ML-r2SCAN predicts that the (101) surface plane of bismutocolumbite (BiNbO₄) has a filled surface-state level above E_v of 0.15 eV. ML-r2SCAN gives MgZrN₂ (101̄0) [P3m1, no. 156] a filled surface-state level above E_v of 0.21 eV. ML-r2SCAN gives Ba₇Ti(BO₃)₆ (112̄0) [R3̄, no. 148] a filled surface-state level above E_v of 0.20 eV. ML-r2SCAN predicts that Na₂LiAlH₆ (001) [P2₁/c, no. 14] has a filled surface-state level above E_v of 0.18 eV.